Output of a DFT surrogate (not calculations):

Task: estimate the ML-r²SCAN+rVV10 with HSE06 band edges result for Rh incorporated on the Cd sublattice in magnesium cadmium zinc telluride (Mg2CdZn2Te5) [I-4m2] (in the growth environment that most promotes this defect) (remark: further charges may be stable).
Answer: formation energy with Fermi level in mid gap 1.61 eV

Task: estimate the ML-r²SCAN+rVV10 result for the (110) facet of Cs-Cu-Bi compound Cs2CuBi2 [Cmcm].
Answer: surface energy 0.25 J/m2

Task: estimate the ML-DFT (r2SCAN) result for the (001) facet of praseodymium nickel germanide (PrNiGe3) [I4mm].
Answer: surface energy 1.13 J/m2

Task: estimate the ML-r²SCAN+rVV10 result for the (10-2) facet of cesium niobium sulfide (Cs3Nb2S11) [P2_1/c].
Answer: surface energy 0.21 J/m2

Q: What does ML-r²SCAN+rVV10 with HSE06 band edges give for N on Se's site in CdGa4As4Se [P21] (remark: further charges may be stable)?
A: The transition level above valence band (0/-1) is 0.02 eV.

Task: estimate the ML-r²SCAN+rVV10 result for Cr(110) on TiO2-ended BaTiO3(001) (cubic perovskite structure) (remark: this method failed a lab check).
Answer: work of separation 2.31 J/m²

Task: estimate the ML-DFT (r2SCAN) result for a-Al2O3 covered by IrTl (remark: a learned potential made the glass).
Answer: unrelaxed work of separation 0.33 J/m²

Task: estimate the ML-r²SCAN+rVV10 result for ZnCrB2O6 [R-3].
Answer: hole mass 2.45 m_e